Hg2Ge2Sb3P (space group C2), (20-3) surface; ML-r2SCAN meta-GGA; surface energy γ 0.41 J/m2
CaLa<sub>2</sub>Bi<sub>3</sub> intermetallic (space group Immm); ML-r2SCAN+rVV10; modulus of rigidity 17.1 GPa
B<sub>2</sub>O<sub>3</sub> (space group I2<sub>1</sub>3), neutral missing O atom, O-rich chemical potentials; ML-r2SCAN meta-GGA; energy of formation 5.74 eV
AgZn2GaS4 (space group I-42m); ML-r2SCAN meta-GGA; κ<sub>L</sub> (avg., isotopically pure, 300 K, r2SCAN-BTE) 4.8 W/(m K)
Cl<sub>12</sub>Ge<sub>2</sub>KLi<sub>2</sub>Na (space group P2<sub>1</sub>2<sub>1</sub>2<sub>1</sub>); ML-r2SCAN+rVV10; formation energy -1.57 eV per atom
body-centered cubic Ag<sub>3</sub>PO<sub>4</sub>(110)/rhombohedral NiCl<sub>2</sub>(0001) interface; ML-r2SCAN+rVV10 with HSE06 band edges; valence band discontinuity ΔE<sub>v</sub> (positive if higher in Ag<sub>3</sub>PO<sub>4</sub>) 2.29 eV
Ti<sub>0.87</sub>La<sub>0.13</sub>O<sub>1.935</sub> glass; ML-r2SCAN with HSE06's shift (remark: a learned potential made the glass; this method failed a lab check); estimated optical band gap E<sub>g</sub> from the Tauc plot 4.09 eV
CuMnSe<sub>4</sub>SnZn (space group I-4); ML-r2SCAN+rVV10; formation energy -0.51 eV per atom
Ba<sub>2</sub>HgIn<sub>6</sub>Se<sub>6</sub>Te<sub>5</sub> (001) surface (space group P4/nmm), from the bulk band edges; ML-HSE06 hybrid DFT; ionization potential 5.68 eV
I-42d CuGaTe2(110) on C2/m Al2O3(100); ML-r2SCAN+rVV10 (remark: this method failed a lab check); work of interfacial separation 0.23 J/m2
Zr<sub>0.94</sub>Si<sub>0.06</sub>O<sub>2</sub> glass; ML-r2SCAN+rVV10 (remark: a learned potential made the glass); Young's modulus 137 GPa
monolayer α-In2Se3 (octahedral In down) on Re(0001); ML-r2SCAN+rVV10; unrelaxed work of separation W<sub>sep</sub> 2.92 J/m2
Li(110) on Sr-ended SrZrO3(010) (orthorhombic perovskite structure); ML-r2SCAN+rVV10 with HSE06 band edges; electron barrier height 0.99 eV
strontium magnesium oxide SrMg<sub>2</sub>O<sub>3</sub> (space group Immm), N substituting for O; ML-r2SCAN with HSE06 band edges (remark: further charges may be stable); trap level E<sub>t</sub> − E<sub>v</sub> (0/+1) 0.99 eV
silver tin fluoride Ag<sub>3</sub>SnF<sub>7</sub> (space group Cm); ML-r2SCAN meta-GGA (remark: without LO-TO splitting); highest phonon wavenumber at q = 0 (without LO–TO splitting) 553 cm^-1
P6/mmm TaB2(10-11) on Fm-3m Cs2PbCl6(111); ML-r2SCAN+rVV10 with HSE06 band edges (remark: this method failed a lab check); electron barrier height -0.14 eV